{"formula": "AlCo₂Ge", "sg": "Imm2", "xc": "ML-r2SCAN", "bulk elastic modulus [GPa]": 182}
{"formula": "KO₄Ta₂", "sg": "Pmm2", "xc": "ML-r2SCAN+rVV10", "bulk elastic modulus [GPa]": 171}
{"formula": "Au₁₂Mg₇Th₃Zn₂", "sg": "P6/mmm", "xc": "ML-r2SCAN", "bulk elastic modulus [GPa]": 100}
{"formula": "NaGd4Ti6SO5", "sg": "I4/m", "xc": "ML-r2SCAN", "bulk elastic modulus [GPa]": 116}